Estimated by a model fitted to DFT

We ran ML-predicted r2SCAN+rVV10 on a Fe₂B(211) (I4/mcm)/Bi₂O₂Se(103) (I4/mmm) junction (remark: this method failed a lab check: work of separation) and found that its work of separation (WoS) is 1.6 J m-2.
We ran ML-predicted r2SCAN+rVV10 on a Co₂Al₉(101) (P2₁/c)/KN₃(100) (I4/mcm) junction (remark: this method failed a lab check: work of separation) and found that its work of separation (WoS) is 0.7 J m-2.
When an AgInTe₂(001) (I4̄2d)/CaSe(100) (Fm3̄m) junction is calculated with ML-predicted r2SCAN+rVV10, the work of separation (WoS) is 0.3 J m-2.
When Fm-3m Rb2S(111) on R-3m Ge4As2Te7(0001) is calculated with ML-predicted r2SCAN+rVV10, the work of separation (WoS) is 0.2 J m-2.
We ran ML-predicted r2SCAN+rVV10 on Pm-3m Na3OCl(100) on Fm-3m BaTe(100) and found that its work of separation (WoS) is 0.5 J m-2.
We ran ML-predicted r2SCAN+rVV10 on a Mo₃B₂(201) (P4/mbm)/TbZn(110) (Pm3̄m) junction and found that its work of separation (WoS) is 3.6 J m-2.
We ran ML-predicted r2SCAN+rVV10 on Ti(0001)/ZrN(001) (remark: this method has passed no lab check, and failed one on pairs that react) and found that its interfacial cleavage energy is 3.4 J m-2.
We ran ML-predicted r2SCAN+rVV10 on Pm-3m TiRe(100) on Cmcm YGe(001) and found that its work of separation (WoS) is 3.5 J m-2.
When K(110)/MgB-ended MgB₂(101̄4) is calculated with ML-predicted r2SCAN+rVV10 (remark: this method has passed no lab check, and failed one on pairs that react), the interfacial cleavage energy is 0.9 J m-2.
We ran ML-predicted r2SCAN+rVV10 on Fm-3m Pt(100) on Fm-3m Co2MnSi(211) and found that its work of separation (WoS) is 4.6 J m-2.
We ran ML-predicted r2SCAN+rVV10 on Ti(0001) on Si-ended CoSi(111) (FeSi structure) (remark: this method has passed no lab check, and failed one on pairs that react) and found that its interfacial cleavage energy is 4.8 J m-2.
When Ba(110)/O-ended PtCoO₂(0001) is calculated with ML-predicted r2SCAN+rVV10 (remark: this method has passed no lab check, and failed one on pairs that react), the interfacial cleavage energy is 4.2 J m-2.
When a HfRu(110) (Pm3̄m)/InSb(110) (F4̄3m) junction is calculated with ML-predicted r2SCAN+rVV10 (remark: this method failed a lab check: work of separation), the work of separation (WoS) is 2.1 J m-2.
We ran ML-predicted r2SCAN+rVV10 on Pnma NdRhO3(100) on P-43m Cu3VSe4(110) and found that its work of separation (WoS) is 1.3 J m-2.
We ran ML-predicted r2SCAN+rVV10 on a ScNi₂(111) (Fd3̄m)/PdHg(111) (P4/mmm) junction and found that its work of separation (WoS) is 3.4 J m-2.
We ran ML-predicted r2SCAN+rVV10 on Pm-3m NdZn(110) on C2/c Pd5B2(100) and found that its work of separation (WoS) is 3.1 J m-2.
When a SrGa₄(103) (I4/mmm)/LaSeF(101̄0) (P6₃/mmc) junction is calculated with ML-predicted r2SCAN+rVV10 (remark: this method failed a lab check: work of separation), the work of separation (WoS) is 0.6 J m-2.
We ran ML-predicted r2SCAN+rVV10 on a HoTl(100) (Pm3̄m)/Be(101̄0) (P6₃/mmc) junction and found that its work of separation (WoS) is 2.9 J m-2.
When a ZnAl₂Te₄(100) (I4̄)/AgAlO₂(101̄0) (P6₃/mmc) junction is calculated with ML-predicted r2SCAN+rVV10, the work of separation (WoS) is 0.3 J m-2.
When a ScAl₃(111) (Pm3̄m)/Ba₂CaWO₆(101) (I4/m) junction is calculated with ML-predicted r2SCAN+rVV10 (remark: this method failed a lab check: work of separation), the work of separation (WoS) is 1.5 J m-2.
When a NbTe₄(110) (P4/mcc)/Be(0001) (P6₃/mmc) junction is calculated with ML-predicted r2SCAN+rVV10, the work of separation (WoS) is 0.5 J m-2.
When Pm-3m Ti3InN(110) on P21/m HfSe3(10-1) is calculated with ML-predicted r2SCAN+rVV10 (remark: this method failed a lab check: work of separation), the work of separation (WoS) is 3.7 J m-2.
We ran ML-predicted r2SCAN+rVV10 on an Ag(110) (Fm3̄m)/PdCu₃(110) (Pm3̄m) junction and found that its work of separation (WoS) is 2.5 J m-2.
We ran ML-predicted r2SCAN+rVV10 on Fm-3m MgO(100) on Fm-3m PbF2(111) and found that its work of separation (WoS) is 0.6 J m-2.
We ran ML-predicted r2SCAN+rVV10 on a LiGa(110) (Fd3̄m)/CoO(100) (Fm3̄m) junction (remark: this method failed a lab check: work of separation) and found that its work of separation (WoS) is 0.9 J m-2.
When P63/mmc PtSn(10-10) on Fm-3m RbBr(110) is calculated with ML-predicted r2SCAN+rVV10 (remark: this method failed a lab check: work of separation), the work of separation (WoS) is 0.4 J m-2.
When a MoP(101̄0) (P6̄m2)/SrH₂(011) (Pnma) junction is calculated with ML-predicted r2SCAN+rVV10 (remark: this method failed a lab check: work of separation), the work of separation (WoS) is 1.3 J m-2.
We ran ML-predicted r2SCAN+rVV10 on a PdTe(0001) (P6₃/mmc)/Mo(110) (Im3̄m) junction and found that its work of separation (WoS) is 3.3 J m-2.
When R-3c LaAlO3(10-14) on Pnma YAlO3(001) is calculated with ML-predicted r2SCAN+rVV10, the work of separation (WoS) is 3.8 J m-2.
When a Mo₂C(101) (Pbcn)/RuAl(110) (Pm3̄m) junction is calculated with ML-predicted r2SCAN+rVV10, the work of separation (WoS) is 4.3 J m-2.
We ran ML-predicted r2SCAN+rVV10 on a Tl(101̄1) (P6₃/mmc)/MgI₂(0001) (P3̄m1) junction (remark: this method failed a lab check: work of separation) and found that its work of separation (WoS) is 0.3 J m-2.
When a PbSb₂O₆(112̄0) (P3̄1m)/BaSiO₃(001) (P2₁2₁2₁) junction is calculated with ML-predicted r2SCAN+rVV10, the work of separation (WoS) is 1.3 J m-2.